Machine-learning estimates, not calculations

Crystal  Symmetry  System  Method  Result
zircon-type ZrSiO4  -  substitutional Ta on the Zr sublattice next to a missing Zr atom  surrogate HSE06  binding energy for all-neutral constituents 4 eV
bulk 2H-WS2  -  As_int(+1)  ML-estimated r2SCAN  migration barrier 0.83 eV
α-Al2O3  -  iron on the aluminum site paired with a Ta_Al substitution  ML-predicted HSE06  binding energy for Fe_Al(-2) + Ta_Al(-2) → Fe_Al–Ta_Al(-4) 0.2 eV
zinc-blende SiGe  F-43m  nearest-neighbour pair of Sn occupying one Ge site and a vacant Ge site, an ordered alloy  ML-predicted HSE06  binding energy associated with Sn_Ge(0) + v_Ge(0) → Sn_Ge–v_Ge(0) 0.46 eV